Surrogate-model predictions

{"compound": "Cu(111) deposited on Al5C3N(0001)", "method": "estimated r²SCAN+rVV10", "remark": "this method failed a lab check: work of separation", "work of separation [J/m²]": 1.57}
{"compound": "P6422 TaSi2(10-10) on P-4m2 HgCdTe2(001) [zincblende (100)]", "method": "estimated r²SCAN+rVV10", "remark": "this method failed a lab check: work of separation", "work of separation [J/m²]": 1.4}
{"compound": "Ta5B6(010) deposited on Pd(110)", "method": "estimated r²SCAN+rVV10", "work of separation [J/m²]": 5.17}
{"compound": "P-3m1 Ta2C(0001) on P63/mmc ScTe(10-10)", "method": "estimated r²SCAN+rVV10", "work of separation [J/m²]": 1.56}
{"compound": "Fm-3m LaSe(100) on I-42m Cu2ZnGeSe4(001)", "method": "estimated r²SCAN+rVV10", "remark": "this method failed a lab check: work of separation", "work of separation [J/m²]": 1.24}
{"compound": "Pt(111) deposited on YCu5(10-10)", "method": "estimated r²SCAN+rVV10", "work of separation [J/m²]": 4.57}
{"compound": "Pca21 HfO2(110) on R-3c AlF3(10-14)", "method": "estimated r²SCAN+rVV10", "work of separation [J/m²]": 2.23}
{"compound": "Pt3Sn(111) on top of scheelite-structured HfGeO4(001)", "method": "estimated r²SCAN+rVV10", "remark": "this method failed a lab check: a work of adhesion's change between two substrates", "work of separation [J/m²]": 0.81}
{"compound": "Co2AlSi2(11-20) deposited on YGe(111)", "method": "estimated r²SCAN+rVV10", "work of separation [J/m²]": 2.5}
{"compound": "Tc(0001) deposited on PtSb(10-10)", "method": "estimated r²SCAN+rVV10", "work of separation [J/m²]": 2.37}
{"compound": "C2/m TaTe2(20-1) on Pnma NiGe(001)", "method": "estimated r²SCAN+rVV10", "work of separation [J/m²]": 0.88}
{"compound": "Ni(111) deposited on YOF(01-12)", "method": "estimated r²SCAN+rVV10", "remark": "this method failed a lab check: work of separation", "work of separation [J/m²]": 1.15}